Within ML-r2SCAN meta-GGA, Zn5OSe4 in I-42m is found to have an ε∞ (r2SCAN) of 6.4.
The neutral point defect V_Si in LaPtSi in P213 (silicon-rich environment) was studied in ML-r2SCAN meta-GGA, where its defect formation energy equals 2.7 eV.
Within ML-r2SCAN meta-GGA, BGO (Bi4Ge3O12) is found to have a mean linear CTE at 300 K of 7 ×10⁻⁶ K⁻¹.
CaPd(BO3)2 in R-3 (at 300 kelvin) was studied in ML-r2SCAN meta-GGA, where its lattice thermal conductivity κ_pure of isotopically pure material equals 15 W m⁻¹ K⁻¹.
Within ML-r²SCAN with HSE06's shift, Y0.61Na0.17Ga0.11Al0.11O0.43N0.6 glass (remark: a learned potential made the glass; this method failed a lab check) is found to have a predicted Tauc band gap of 3.0 eV.
As42Te23Zr18Sb17 glass was studied in ML-r2SCAN meta-GGA (remark: a learned potential made the glass), where its static dielectric constant ε0 equals 27.
A (110)-oriented surface of MnAsGaO4 in Imma was studied in an ML model of the study of adsorption in HSE06+D4 (starting from r²SCAN's structures), where its adsorption energy E_ads of OH calculated using HSE06 with the D4 dispersion correction equals 0.4 eV.
an AuZn/Si (001) stack was studied in ML-r2SCAN meta-GGA, where its interfacial energy equals 0.8 J m-2.
the PbHfO3/LaYO3 interface, (001) orientation, at the in-plane lattice constant of KTaO3 was studied in an ML model of a dielectric-dependent hybrid + spin-orbit coupling (remark: this method failed a lab check), where its Ev(PbHfO3) - Ev(LaYO3) equals 0.7 eV.
Within an ML model of a dielectric-dependent hybrid + spin-orbit coupling, the PbSn0.75Hf0.25O3/SrZrO3 interface, (001) orientation, at the in-plane lattice constant of PbHfO3 (remark: this method failed a lab check) is found to have an Ec(SrZrO3) - Ec(PbHf0.25Sn0.75O3) of 1.4 eV.
Within ML-r²SCAN+rVV10, a Ba2NF (01-12)/SiC2N4 (111) stack (remark: this method failed a lab check) is found to have a W_sep of 1.3 J m-2.
Gd2AlBPt2O10 in P-1 was studied in ML-r2SCAN meta-GGA, where its me* equals 2.5 m0.